Surrogate-model predictions

estimated r2SCAN+rVV10 gives MgB$_{2}$ (10$\bar{1}$0) [P6/mmm]/Sr$_{2}$NBr (10$\bar{1}$4) [R$\bar{3}$m] (remark: this method failed a lab check: work of separation) a work of separation of 2.21 J/m². estimated r2SCAN+rVV10 predicts that Fm-3m TaC(100) on P63mc PbI2(0001) (remark: this method failed a lab check: work of separation) has a work of separation of 0.42 J/m².